Surrogate-model predictions for known or invented materials (not first-principles results)

face-centered cubic magnesium metal, dilute Ge impurity by ML-DFT-r2SCAN → impurity solution energy relative to its pure element -0.26 eV
tin [Fm-3m], dilute Cu impurity by ML-DFT-r2SCAN → impurity solution energy relative to its pure element 0.79 eV